ML estimates (not simulated directly)

Q: What does ML-r2SCAN+rVV10 with HSE06 band edges give for Tl(0001) deposited on BaO(110) (rock salt type)?
A: The Schottky barrier Φn is 0.67 eV.

Task: estimate the ML-r²SCAN result for the (10-11) hexagonal La5Si3 surface (No. 193).
Answer: surface energy σ 0.90 J m-2

Q: What does ML-r2SCAN+rVV10 give for a-ITZO (Sn:Zn:In = 57:36:7) (remark: a learned potential made the glass)?
A: The formation energy per atom is -1.70 eV atom⁻¹.

Q: What does ML-HSE06 give for the (110) tetragonal K3BiCl6 surface (No. 84) (from the bulk band edges)?
A: The ionization potential (IP) is 6.75 eV.

Q: What does ML-r2SCAN+rVV10 give for SrTbCuSe3 (P21/m)?
A: The mh is 1.00 m_0.

Q: What does ML-r²SCAN give for trigonal Mg3Si14P28Pb3 (No. 164)?
A: The mh is 0.74 m_0.

Task: estimate the ML-r²SCAN result for monoclinic Sr2ScTaO6 (No. 12).
Answer: ε(0) 34.7

Q: What does an ML model of the study of adsorption in HSE06+D4 (starting from r2SCAN's structures) give for the (001) orthorhombic Mg2MnSn surface (No. 51)?
A: The adsorption energy E_ads of OH calculated using HSE06 with the D4 dispersion correction is -1.40 eV.